Estimated by a model fitted to DFT

The nickel interstitial complexed with the nitrogen interstitial (Ni_i–N_i) in monoclinic hafnium dioxide (space group P21/c) was studied in surrogate HSE06, where its E_bind (energy released on pairing) for N_i[2+] + Ni_i[3+] -> (N_i–Ni_i)[5+] equals -1.01 eV.
Yttrium replacing zinc complexed with tin replacing indium (Y_Zn–Sn_In) in IGZO (space group P2/m) (ordered alloy) was studied in surrogate HSE06, where its E_bind (energy released on pairing) for Sn_In[+] + Y_Zn[+] -> (Sn_In–Y_Zn)[2+] equals -0.25 eV.
Vanadium migration by the interstitial mechanism in ZnO (space group P63mc) (wurtzite, charge +5) was studied in ML-estimated HSE06, where its migration barrier equals 1.64 eV.
Within ML-predicted HSE06, the oxygen interstitial complexed with chlorine replacing carbon (O_i–Cl_C) in 3C-silicon carbide (space group F-43m) is found to have an E_bind (energy released on pairing) for Cl_C[2+] + O_i[0] -> (Cl_C–O_i)[2+] of 0.16 eV.
Within surrogate HSE06, K on Al's site next to Si on Al's site in wurtzite AlN (space group P63mc) is found to have an E_bind (energy released on pairing) for K_Al[2−] + Si_Al[+] -> (K_Al–Si_Al)[−] of 1.31 eV.
The lithium interstitial complexed with a gallium monovacancy (Li_i–V_Ga) in gallium(III) nitride was studied in ML-HSE06 (remark: shallow levels aren't counted), where its transition level ε(−/2−) measured down from the CBM equals 1.73 eV.
Tungsten hopping between interstitial positions in rutile germanium oxide (space group P42/mnm) (2+ charge state) was studied in ML-r²SCAN, where its migration barrier equals 2.03 eV.
Within surrogate HSE06, the iron interstitial complexed with the carbon interstitial (Fe_i–C_i) in bixbyite indium sesquioxide (space group Ia-3) is found to have an E_bind (energy released on pairing) for neutral defects of 1.05 eV.
I migration by the vacancy mechanism in HfSiO4 (space group I41/amd) (zircon-type, on O's site, paired with a vacancy of O, charge +1) was studied in estimated r²SCAN, where its migration barrier equals 4.43 eV.
As on O's site next to C on Si's site in α-quartz SiO2 (space group P3221) was studied in ML-HSE06, where its E_bind (energy released on pairing) for neutral defects equals 2.24 eV.
The carbon interstitial complexed with calcium replacing silicon (C_i–Ca_Si) in β-silicon nitride (space group P63/m) was studied in surrogate HSE06, where its E_bind (energy released on pairing) for Ca_Si[−] + C_i[+] -> (Ca_Si–C_i)[0] equals 2.72 eV.
The manganese interstitial complexed with gallium replacing scandium (Mn_i–Ga_Sc) in cubic scandium(III) oxide was studied in ML-HSE06 (remark: shallow levels aren't counted), where its acceptor ionization energy (0/−) equals 4.81 eV.